# Output of a DFT surrogate for possibly hypothetical materials

crystal	space group	case	functional	remark	change of the net moment by a vacancy [μB]
tetragonal GaCsTe2	I4/mcm, no. 140	neutral Te vacancy	ML-r2SCAN+rVV10	-	0.002
rhombohedral ZnSr4O6	R-3c, no. 167	neutral O vacancy	ML-r2SCAN+rVV10	-	-0.102
tetragonal NiNd2RaO5	P42/m, no. 84	neutral O vacancy	ML-r2SCAN+U	4f moments left out	0.003
triclinic Hf7O11N2	P1, no. 1	neutral O vacancy	ML-r²SCAN	-	-0.005